These calculated values have been blurred a little, so none is exact.

The short answer is that the approximate r2SCAN+rVV10 work of separation for Fd-3m SrPd2(100) on Fm-3m Co(100) is about 2.20 J/m².
The predicted activation energy of diffusion for the Sn–vacancy pair moving on the Ir sublattice in fcc Ir (Fm-3m), using approximate DFT-r2SCAN, is about 4.11 eV.
For the lowest energy found relative to the nearest pair (charge +2, 3.22 Å apart) for a substitutional Y impurity at the Al site complexed with an O vacancy (YAl–VO) in α-Al<sub>2</sub>O<sub>3</sub> (R-3c), the approximate DFT-r2SCAN value is about 1.11 eV.
For a system consisting of Zn replacing Al or Ga at the interface of Al<sub>0.25</sub>Ga<sub>0.75</sub>N grown on GaN(0001) (2.85×10¹⁴ per cm²), the approximate DFT-r2SCAN energy relative to the main interface site (in place of Ga, in the interior of Al0.25Ga0.75N) is about 0.10 eV.
As for cubic LaAlO<sub>3</sub>(110) on a Dy<sub>2</sub>O<sub>3</sub>(110) substrate (remark: 4f levels left out), the valence offset (film less substrate) with approximate r2SCAN+rVV10 with HSE06 band edges comes out at about -0.11 eV.
Within approximate r2SCAN+rVV10 with HSE06 band edges, the electron barrier from the lower sheet into the upper for a bilayer with WSeS on top of WSe<sub>2</sub> comes to about 0.0 eV.
Result for substitutional B complexed with substitutional Sn (BSi–SnSi) in diamond cubic Si, approximate DFT-HSE06 level, binding energy (positive if they attract) (between neutral defects): 0.2 eV.
The entry for Bi in W at 600 K records the approximate DFT-r2SCAN free energy of segregation to grain boundaries as about -2.7 eV.
Q: What is the approximate DFT-r2SCAN migration barrier (along [0 1 0]) for diffusion of interstitial Fe in orthorhombic YF<sub>3</sub> (Pnma, q=+3, unpaired electrons: 5)? A: about 1.68 eV.
For the hole barrier from the first layer into the second for AlAs<sub>0.5</sub>Sb<sub>0.5</sub>/In<sub>0.5</sub>Al<sub>0.5</sub>As, coherently strained to (001)-oriented InP, the approximate HSE06 + spin-orbit coupling value is -0.08 eV.
As for AlAs<sub>0.125</sub>P<sub>0.875</sub>/In<sub>0.125</sub>Ga<sub>0.875</sub>P<sub>0.9375</sub>Sb<sub>0.0625</sub>, coherently strained to (001)-oriented AlAs<sub>0.125</sub>P<sub>0.875</sub>, the electron barrier from the first layer into the second with approximate HSE06 + spin-orbit coupling comes out at about 0.55 eV.
The binding energy (positive if they attract) (between neutral defects) that approximate DFT-HSE06 assigns to a substitutional Cu impurity at the Ga site complexed with a substitutional Si impurity at the Ga site (CuGa–SiGa) in zinc-blende GaAs (F-43m) is about 2.09 eV.
